Approximate values from a learned model for known or invented materials.

monoclinic strontium orthotitanate (P2_1/c) | ML-r²SCAN, quasi-harmonic to first order | mean linear thermal expansion at 300 K by r2SCAN 11 10⁻⁶/K
CoAl/InAlP2(001) | ML-r2SCAN | interface energy 1.2 J/m²
Nd3SbO7 (Cmcm), at 300 K | ML-r2SCAN | isotopically pure lattice thermal conductivity 2.4 W/(m K)
a-SiMgCaOxNy (Si:Mg:Ca = 65:23:12, O:N = 66:34) | ML-r²SCAN+rVV10 (remark: a learned potential made the glass) | formation energy -2.4 eV/atom